To the reader: each result here is what a machine-learned model estimates the named functional would give, not a calculation or measurement. Some random noise has been added.

In the case of SiC (P63mc) containing In at a site normally held by Si and the Co_i defect as nearest neighbours, the pair dissociation energy (energy needed to split the neutral pair into isolated neutral defects) from ML-estimated HSE06 is 2.6 eV.
We report the ML-estimated HSE06 association energy (energy released on pairing, with all species neutral) for the nearest-neighbour pair of the Mn_Sc substitutional defect and Cl occupying one O site in bixbyite Sc2O3 as 1.4 eV.
In ML-estimated HSE06, the neutral-state binding energy associated with the H_S substitutional defect adjacent to one Be atom in place of a host Mo atom in monolayer MoS2 is 1.15 eV.
For the binding energy (cost of moving the two defects far apart, all species neutral) of anatase TiO2 containing an interstitial Mo atom and an interstitial W atom as nearest neighbours, ML-estimated HSE06 yields 0.4 eV.
Applied to the 1NN complex of a single Ti interstitial with interstitial Hf in HfSiO4, ML-estimated HSE06 gives the defect binding energy (pair and separate parts all uncharged, positive means bound) as about 0.5 eV.
